Predictions of a model fitted to DFT

ML-r2SCAN+rVV10 run on monolayer WSe2 on HfTe2 finished: unrelaxed work of separation = 0.26 J/m²
ML-r2SCAN+rVV10 run on trigonal MgPdTeO₆ [P3̄1c, #163] finished: bulk modulus = 137 GPa
ML-r2SCAN+rVV10 run on triclinic C₁₅H₁₇ClMgN₂O₂ [P1̄, #2] finished: hole mass = 8.9 m_e
ML-r2SCAN meta-GGA run on cubic Ti₇O₆Cl₂ [Fm3̄m, #225] finished: shear modulus = 48.6 GPa
ML-r2SCAN+rVV10 run on cubic HfAs₂O₇ [Pa3̄, #205] finished: mean electron mass = 0.55 electron masses
ML-r2SCAN with HSE06 band edges run on Cu2CdGeSe3S [Cm], Li on Cd's site (remark: further charges may be stable) finished: transition level above valence band (0/-1) = 0.03 eV
ML-r2SCAN+rVV10 with HSE06 band edges run on trigonal MgI₂(0001) deposited on orthorhombic CaTiO₃(100) finished: valence offset (film less substrate) = 0.79 eV
ML-r2SCAN+rVV10 run on 1L-Bi₂Te₃ supported on In(001) finished: unrelaxed work of separation = 0.42 J/m²
ML-RPBE run on Sc3C2 [P-3m1], (10-11) surface finished: adsorption energy of C by RPBE = 1.66 eV
ML-r2SCAN meta-GGA run on monoclinic K₃AgSn₂O₆ [P2₁, #4], (0 0 1) surface, from the bulk band edges finished: ionization potential = 3.81 eV
ML-r2SCAN meta-GGA run on Sc₃Si/amorphous ZrO₂ stack (remark: a learned potential made the glass) finished: unrelaxed work of separation = 4.51 J/m²
ML-r2SCAN meta-GGA run on Bi2O2ICl [Pmma], neutral O vacancy, O-rich finished: defect formation energy = 3.89 eV
ML-r2SCAN+U run on monoclinic Ba₃Fe₁₆H₅O₃₀ [C2/m, #12] finished: hole mass = 6.2 m_e
ML-HSE06 hybrid DFT run on tetragonal KTc₄F₁₃ [I4̄, #82] finished: electronic permittivity = 3.10
ML-r2SCAN meta-GGA run on tetragonal Fe₂AlRhO₆ [P4₃2₁2, #96], (1 0 3) surface finished: ionization potential = 5.40 eV
an ML model of a learned potential run on glassy Ge₃₄S₆₆ finished: density = 2.51 g/cm³
ML-r2SCAN meta-GGA run on 3C-SiC(001) with a Tb overlayer finished: interface energy = 0.82 J/m²
ML-r2SCAN meta-GGA run on β-BaAlF₅ finished: electronic permittivity by r2SCAN = 2.20
ML-r2SCAN meta-GGA run on monoclinic Na₃BiCd₂O₆ [C2/m, #12] finished: hole mass = 4.3 m_e
ML-HSE06 hybrid DFT run on tetragonal Rb₃W(O₂)₄ [I4̄2m, #121] finished: electronic permittivity = 2.47
ML-r2SCAN+rVV10 with HSE06 band edges run on CoAl(110) on LaPO₄(010) (monazite structure) finished: electron barrier = 3.47 eV
ML-r2SCAN+rVV10 run on K5CoPoO2 [P4/mmm] finished: mean electron mass = 0.85 electron masses
ML-r2SCAN+U run on Ir4OF11 [C2] (remark: without LO-TO splitting) finished: top optical phonon = 671 cm⁻¹
ML-HSE06 hybrid DFT run on orthorhombic ZnGe₆Se₁₆ [Amm2, #38] finished: predicted band gap = 1.90 eV
ML-r2SCAN meta-GGA run on cubic La₅Ga₂As₃O₅ [F4̄3m, #216] finished: energy of formation = -2.58 eV per atom
ML-r2SCAN+rVV10 run on hexagonal FrHgAs [P6₃/mmc, #194] finished: bulk modulus = 28.7 GPa
ML-r2SCAN with HSE06 band edges run on monoclinic BaSc₂Si₃O₁₀ [P2₁/m, #11], Mg replacing Sc (remark: further charges may be stable) finished: transition level above valence band (0/-1) = 1.42 eV
ML-r2SCAN with HSE06's shift run on amorphous Al46Hf45Zr9 oxynitride with 29% N (remark: a learned potential made the glass; this method failed a lab check) finished: predicted Tauc gap = 3.92 eV
ML-r2SCAN meta-GGA run on triclinic SrSiB₂Se₆ [P1, #1], neutral B monovacancy, B-rich finished: defect formation energy = 1.95 eV
ML-HSE06 hybrid DFT run on LiGaSeS [I212121] finished: predicted band gap = 3.61 eV
ML-r2SCAN+rVV10 run on Ag(111) on LiYF₄(112) (scheelite structure) (remark: this method failed a lab check) finished: work of separation = 0.39 J/m²
ML-r2SCAN meta-GGA run on SrGa2SnO6 [C2/m], (51-2) surface finished: ionization potential = 6.40 eV